Machine-learned estimates follow: all values approximate what the named method would give, and none is a calculation or measurement. Some random noise has been added.

System: the Cu(111)/CaO(001) boundary decorated with 11.3 atoms/nm² of H (remark: this method failed a lab check: a work of adhesion's change between two substrates); functional: estimated r2SCAN+rVV10; work of separation (relaxed separated slabs minus the joined interface, per unit area, with the impurity on its preferred side): about 0.9 J/m².
The estimated DFT-HSE06 result for the binding energy (positive if they attract) (between neutral defects) of Ga on Cu's site next to H on O's site in Cu2O (Pn-3m) is 1.5 eV.
In the estimated DFT-HSE06 description of a complex of one vacancy and two Be and one As on adjoining lattice sites in diamond-cubic Ge (Fd-3m), the total neutral-cluster binding energy is about 3.16 eV.
For the binding energy of the complex for neutral defects (positive if bound) of a chlorine interstitial defect neighboring phosphorus incorporated on the oxygen sublattice in cubic In2O3, estimated DFT-HSE06 yields 2.21 eV.
The estimated DFT-HSE06 sequential binding energy (energy with which the preformed neutral cluster holds one further neutral interstitial) for the Ni interstitial held at a vacant site bordered by four As in substitutional positions in diamond cubic elemental silicon (Fd-3m) is 1.9 eV.
Question: For a vacant site bordered by one C in substitutional positions in Si after capturing an interstitial Ag atom, what is the incremental binding energy (separate cluster and interstitial minus the combined complex, all neutral) in estimated DFT-HSE06? Answer: 4.89 eV.
The table lists the estimated DFT-r2SCAN minimum segregation energy (interface minus semiconductor interior, at the most favourable site) for In on the Si sublattice at the interface of Si(100) with an overlayer of Sc5Sn3 (relaxed from COD 8104090) (remark: an idealized interface) as -1.1 eV.
Q: What is the estimated r2SCAN+rVV10 work of separation (relaxed, with the impurity staying on whichever surface gives the lower energy) for the Au(001)/MgGa2O4(001) boundary decorated with 2.9e14 F atoms per square centimetre (remark: this method failed a lab check: a work of adhesion's change between two substrates)? A: 0.8 J/m².
The estimated r2SCAN+rVV10 relaxed work of separation (impurity left on the energetically preferred surface) for an interface holding an amount of Cl equivalent to 3/4 ML between Mo(110) and C-terminated W2C(110) (remark: this method has passed no lab check, and failed one on pairs that react) is 1.1 J/m².
What does estimated DFT-HSE06 give for the trap binding energy (last interstitial only, all species neutral, positive if trapped) of the Cl_i defect added to the dopant-decorated vacancy MgV in silicon? 3.4 eV.
In this work, the pair stabilization energy (energy saved by combining two neutral defects into a neutral complex) for an extra Na atom on the monolayer directly beside F at a site normally held by Mo in 1L MoTe2 at the estimated DFT-HSE06 level is 2.01 eV.
With the estimated DFT-HSE06 functional, the binding energy of the complex for neutral pair from neutral constituents (> 0 is attractive) for the Bi-B pair (Bi_{Ge}–B_{i}) in α-germanium works out to 0.0 eV.
At the estimated DFT-HSE06 level, the pair binding energy (energy released on pairing) for neutral pair from neutral constituents for Al on Ge's site next to interstitial O in diamond-cubic Ge (Fd-3m) is 1.38 eV.
The entry for the Ag_{Ge}–Zrᵢ center in diamond-cubic Ge records the estimated DFT-HSE06 E_b (neutral defects, energy cost of separating the pair) as 2.0 eV.
Based on estimated r2SCAN+rVV10, the relaxed separation energy per unit area for the interface between Ag(111) and Ti-terminated Ti5Si3(10-11) containing 4.9 atoms/nm² of O (remark: this method has passed no lab check, and failed one on pairs that react) is estimated at about 1.3 J/m².
Within the estimated DFT-r2SCAN approximation, the interfacial segregation energy (energy at the preferred interface site, taking the semiconductor interior as zero) for a single Zn atom replacing Ge at the interface of VGe2 on Ge(110) (remark: an idealized interface) takes the value -0.4 eV.
Estimated DFT-r2SCAN puts the dopant segregation energy (positive if the dopant prefers the semiconductor interior to every interface site) for the NiAs2 (relaxed from COD 9012572)/Ge(100) interface with a substitutional B atom (remark: an idealized interface) at about -0.54 eV.
